Approximate values: calculated results with some random noise added.

In approximate HSE06, the E$_{b}$ (positive if bound) for neutral pair from neutral constituents associated with Sn on Si's site next to interstitial Co in diamond cubic Si (Fd-3m) is about 0.03 eV.
Using approximate HSE06, we find that the E$_{b}$ (positive if bound) for neutral pair from neutral constituents for the (N$_\text{O}$–Y$_\text{Zr}$) defect complex in ordered Hf$_{0.5}$Zr$_{0.5}$O$_{2}$ (Pc, compositionally ordered alloy) is about 1.39 eV.
If approximate HSE06 is used for C on O's site next to Cl on O's site in α-Al2O3 (R-3c), the resulting E$_{b}$ (positive if bound) for neutral pair from neutral constituents is about 4.8 eV.
System: the (V$_\text{O}$–H$_\text{i}$) defect complex in zircon-type O$_{4}$SiZr; functional: approximate HSE06; E$_{b}$ (positive if bound) for neutral pair from neutral constituents: about 2.54 eV.
According to approximate HSE06, the E$_{b}$ (positive if bound) for neutral pair from neutral constituents for In on Ge's site next to Sb on Ge's site in diamond-cubic Ge (Fd-3m) equals 1.36 eV.
The E$_{b}$ (positive if bound) for neutral pair from neutral constituents for the (Hf$_\text{Zr}$–Nb$_\text{Zr}$) defect complex in baddeleyite (O$_{2}$Zr), according to approximate HSE06, is -0.36 eV.
Within approximate HSE06, the E$_{b}$ (positive if bound) for neutral pair from neutral constituents for the (Ga$_\text{Al}$–Cu$_\text{i}$) defect complex in alpha-Al$_{2}$O$_{3}$ comes to about 0.9 eV.
Method: approximate HSE06; property: E$_{b}$ (positive if bound) for neutral pair from neutral constituents; structure: the (P$_\text{Se}$–Ta$_\text{W}$) defect complex in 2H-Se$_{2}$W (P6$_{3}$/mmc); value: -0.1 eV.
If approximate HSE06 is used for a vacancy of O next to interstitial H in monoclinic HfO2 (P21/c) (remark: the atom fills the vacancy), the resulting E$_{b}$ (positive if bound) for neutral pair from neutral constituents is 3.1 eV.
Estimated E$_{b}$ (positive if bound) for neutral pair from neutral constituents for Sc on Ga's site next to interstitial N in wurtzite GaN (P63mc) (approximate HSE06): 0.77 eV.
Estimated E$_{b}$ (positive if bound) for neutral pair from neutral constituents for the (C$_\text{Si}$–F$_\text{i}$) defect complex in Si (approximate HSE06): about 0.4 eV.
